Machine-learning estimates, not calculations

{"formula": "monoclinic HfO2", "case": "yttrium at a hafnium site beside substitutional silicon on the oxygen sublattice", "xc": "ML-estimated HSE06", "binding energy (positive if they attract) (Si_O(+2) + Y_Hf(-1) → Si_O–Y_Hf(+1)) [eV]": 0.9}